ML estimates for known or invented materials:

Calculations on BaO8SiV2 in I213 with ML-r2SCAN yield a G of 35.5 GPa.

With ML-r2SCAN, we obtain for crystalline Mo3Ti on an a-HfSiO4 substrate (remark: a learned potential made the glass) a rigid work of separation of 2.06 J m⁻².

Calculations on the junction between YxBi1−xScO3 (x = 0.5) and YScxIn1−xO3 (x = 0.75) on a (001) Ba0.5Sr0.5HfO3 substrate with an ML model of a dielectric-dependent hybrid + SOC (remark: this method failed a lab check) yield a valence-band offset (Y0.5Bi0.5ScO3 minus YSc0.75In0.25O3) of 0.69 eV.

Calculations on Mg₁₉.₁Y₁₂.₂Ta₁₂.₂O₃₃.₉N₂₂.₆ glass with ML-r2SCAN (remark: a learned potential made the glass) yield an E_form of -2.33 eV/atom.

With ML-HSE06, we obtain for K3S4U in P2/c an electronic dielectric constant of 4.17.

Calculations on CaGa2InS4 in P2/m with ML-r2SCAN yield an ωp of 3.00 eV.

Calculations on Bi4Co2Ge2IrPt2 in P-31c with ML-r2SCAN yield a predicted band gap of 0.00 eV.

With ML-PBEsol, we obtain for GaMo3(2 1 0) surface in Pm-3n a work function φ of 4.51 eV.

With ML-r2SCAN, we obtain for ordered Sr7Hf2Al0.5Ga0.5Ge6 in Immm a bulk resistivity at room temperature of 157 μΩ·cm.

Calculations on the junction between AlxGa1−xN (x = 0.6875) and MgxZn1−xO (x = 0.3125) on a (0001) Al0.4375Ga0.5625N substrate with ML-HSE06 + SOC (remark: this method failed a lab check) yield a conduction-band offset (Mg0.3125Zn0.6875O minus Al0.6875Ga0.3125N) of -0.84 eV.

With ML-r2SCAN, we obtain for Ag23As7HgO32S in C2 an E_form of -0.73 eV/atom.

With ML-r2SCAN, we obtain for GaGe2Sr8 in I4mm a bulk resistivity at room temperature of 128 μΩ·cm.

Calculations on an Au(001) coating on valentinite-structured Sb2O3(100) with ML-r²SCAN+rVV10 with HSE06 band edges yield a Schottky barrier Φn of 1.47 eV.

With ML-r²SCAN+rVV10, we obtain for CoHf2V3 in R-3m a predicted band gap of 0.00 eV.

Calculations on Co2MgZn2(2 0 1) surface in P4/mbm with ML-r2SCAN yield a surface energy per unit area of 1.40 J m⁻².

Calculations on Ca2Ge2MgS7 in P-421m with ML-r2SCAN yield an effective mass of a hole (m*h) of 1.95 m_0.